These calculated values have been blurred a little, so none is exact.

In the approximate r²SCAN description of Cl migration by the vacancy mechanism in ZnSe (F-43m, zinc-blende, on Se's site, paired with a vacancy of Se, charge +1), the 3D migration barrier is about 1.84 eV.
We consider vacancy-mediated zirconium diffusion on the tin sublattice in rutile SnO2 (-4 charge state), for which the approximate r²SCAN 3D migration barrier is 3.1 eV.
The approximate r²SCAN [0 0 1] migration barrier for interstitial gallium (Ga_i) diffusion in rutile GeO2 (+3 charge state) is 0.32 eV.
Modelling interstitial vanadium diffusion in polar orthorhombic HfO2 (+5 charge state) with approximate HSE, one finds that the [0 0 1] migration barrier is 2.39 eV.
Evaluating the 3D migration barrier for As migration by the interstitial mechanism in Al2O3 (R-3c, corundum, charge +5) (remark: r2SCAN's barrier changed by +0.56 eV from the smaller supercell to the larger, so it may not be converged in the cell's size) with approximate HSE gives about 4.11 eV.
